Learned estimates of DFT results:

We ran ML-r2SCAN+rVV10 on tetragonal La₂BiC (P4/nmm, No. 129) and found that its resistivity times mean free path along best axis is 18.1 ×10⁻¹⁶ Ω m². We ran ML-DFT-r2SCAN on GaSi64 (P-43m) and found that its widest phonon gap is 0 cm-1.